Predictions of a model fitted to DFT for materials that may not exist (not calculations).

1. Sc7Ta3O18 in P1: ML-DFT (r2SCAN) high-frequency dielectric constant ε_∞ (r2SCAN) 4.73
2. Sr3BiAs in Pmmn: ML-r²SCAN and r²SCAN+rVV10 high-frequency dielectric constant 8.7
3. ordered MgHf0.5Zr0.5N2 in R-3m: ML-DFT (r2SCAN) high-frequency dielectric constant ε_∞ (r2SCAN) 7.40
4. La3NdAg4O8 in R-3m: ML-DFT (r2SCAN) high-frequency dielectric constant ε_∞ (r2SCAN) 4.46
5. CaMg2Sb2 in P-3m1: ML-r²SCAN and r²SCAN+rVV10 high-frequency dielectric constant 9.0
6. NdAl3C3 in P6_3/mmc: ML-DFT (r2SCAN) high-frequency dielectric constant 11.7
7. Hf8Al2PbO21 in P-3: ML-r²SCANh high-frequency dielectric constant 4.49
8. Tm2SiO5 (thulium oxyorthosilicate) in Pnc2: ML-DFT (r2SCAN) high-frequency dielectric constant ε_∞ (r2SCAN) 3.39
9. Mn2P5O16 in P2/c: ML-hybrid DFT (HSE06) high-frequency dielectric constant 3.61
10. LiGa5Te8 in P-42m: ML-r²SCAN and r²SCAN+rVV10 high-frequency dielectric constant 8.8
11. Li2UW2O10 in P2_12_12_1: ML-DFT (r2SCAN) high-frequency dielectric constant 4.22
12. Mg2BiP3Se8 in P-1: ML-DFT (r2SCAN) high-frequency dielectric constant 7.40
13. KS3 in Imm2: ML-hybrid DFT (HSE06) high-frequency dielectric constant 3.83
14. ordered K0.75Rb2.25YTa2O8 in C2/m: ML-r²SCAN and HSE06 high-frequency dielectric constant 3.30
15. Sc(NH3)I3 in P-1: ML-hybrid DFT (HSE06) high-frequency dielectric constant 3.82
16. BaVO3 in P2_1/c: ML-DFT (r2SCAN) high-frequency dielectric constant 4.97
17. SnReO4Cl in Pmn2_1: ML-hybrid DFT (HSE06) high-frequency dielectric constant 3.78
18. TaCl4 (tantalum tetrachloride) in I4/mmm: ML-hybrid DFT (HSE06) high-frequency dielectric constant 3.95
19. CdMnIrO6 in P-31c: ML-hybrid DFT (HSE06) high-frequency dielectric constant 7.95
20. CrTa2O5N in Pmn2_1: ML-r²SCAN+U and HSE06 high-frequency dielectric constant 5.67
21. CaLa14Mn7Fe7O45 in P2_1: ML-r²SCAN+U and HSE06 high-frequency dielectric constant 5.84
22. SrInAgSeS2 in Cmcm: ML-hybrid DFT (HSE06) high-frequency dielectric constant 6.44
23. Na3ZnH5 in I4/mcm: ML-DFT (r2SCAN) high-frequency dielectric constant 3.04
24. ZnCr3O8 in P-62m: ML-hybrid DFT (HSE06) high-frequency dielectric constant 4.78
25. BaZr2Br10 in C2/c: ML-DFT (r2SCAN) high-frequency dielectric constant 3.84
26. ordered Sr0.5Ca0.5O in P4/mmm: ML-DFT (r2SCAN) high-frequency dielectric constant 3.54
27. ordered BiIn0.875Al0.125O3 in P1: ML-DFT (r2SCAN) high-frequency dielectric constant ε_∞ (r2SCAN) 5.36
28. NiHfF6 in Fm-3m: ML-hybrid DFT (HSE06) high-frequency dielectric constant 2.06
29. BaInIO6 in P312: ML-DFT (r2SCAN) high-frequency dielectric constant ε_∞ (r2SCAN) 3.23
30. CoTiTeO6 in P-31c: ML-r²SCAN+U and HSE06 high-frequency dielectric constant 4.37
31. Mg2Fe(PO4)2 in P2_1/c: ML-hybrid DFT (HSE06) high-frequency dielectric constant 2.60
32. Na2Zn2(C2O4)3·2H2O in P2_1/c: ML-hybrid DFT (HSE06) high-frequency dielectric constant 2.45